Predictions of a model fitted to DFT for known or invented materials (not first-principles results)

When O vacancy in Sc2Mg4O9 (P-3c1) is calculated with ML-DD-RSH-CAM (remark: further charges may be stable), the (+1/0) level relative to the valence band maximum is 2.32 eV.
We ran ML-r2SCAN+rVV10 on amorphous In2O3-Al2O3-GeO2 (molar ratio 36.3:25:38.7) (remark: a learned potential made the glass) and found that its density ρ is 5.27 g/cm3.